Surrogate-model predictions

3C-SiC, nearest-neighbor Zn_C–v_Si pair | ML-DFT-HSE06 | binding energy (positive if they attract) (Zn_C(-1) + v_Si(0) → Zn_C–v_Si(-1)): 3.63 eV
anatase TiO2 (I41/amd), Sb on Ti's site next to interstitial Cu | ML-predicted DFT-HSE06 | binding energy (positive if they attract) (between neutral defects): -0.08 eV
zinc-blende GaAs (F-43m), Si on the Ga site complexed with a vanadium interstitial defect | estimated DFT-HSE06 | binding energy (positive if they attract) (Fermi level at the valence band's top): -0.61 eV
m-HfO2, nearest-neighbor Mo_Hf–Sn_Hf pair | surrogate DFT-HSE06 | binding energy (positive if they attract) (Mo_Hf(-1) + Sn_Hf(-2) → Mo_Hf–Sn_Hf(-3)): -0.33 eV
α-quartz SiO2, nearest-neighbor F_O–Be_i pair | ML-predicted DFT-HSE06 | binding energy (positive if they attract) (F_O(+1) + Be_i(+2) → F_O–Be_i(+3)): -1.64 eV
beta-Ga2O3 (C2/m), nearest-neighbor P_Ga–S_O pair | ML-predicted DFT-HSE06 | binding energy (positive if they attract) (Fermi level at the host's own trapped hole's level): -1.83 eV
monoclinic ZrO2 (P2_1/c), nearest-neighbor Be_Zr–H_i pair | surrogate DFT-HSE06 | binding energy (positive if they attract) (Be_Zr(0) + H_i(+1) → Be_Zr–H_i(+1)): 0.97 eV
HfZrO4 (Pc), La on Hf's site next to S on O's site, an ordered alloy | ML-estimated DFT-HSE06 | binding energy (positive if they attract) (La_Hf(-1) + S_O(0) → La_Hf–S_O(-1)): 0.24 eV
BN (F-43m), La on B's site next to a vacancy of N | surrogate DFT-HSE06 | binding energy (positive if they attract) (La_B(+1) + v_N(+1) → La_B–v_N(+2)): 3.51 eV
diamond-cubic Ge (Fd-3m), nearest-neighbor B_Ge–F_i pair | ML-predicted DFT-HSE06 | binding energy (positive if they attract) (B_Ge(-1) + F_i(+1) → B_Ge–F_i(0)): 0.72 eV
corundum (Al2O3), nearest-neighbor Ga_O–Zn_Al pair | ML-estimated DFT-HSE06 | binding energy (positive if they attract) (Fermi level at mid-gap): 0.57 eV
2H-MoS2 (P6_3/mmc), nearest-neighbor Sn_Mo–Te_S pair | ML-estimated DFT-HSE06 | binding energy (positive if they attract) (Sn_Mo(0) + Te_S(0) → Sn_Mo–Te_S(0)): 0.1 eV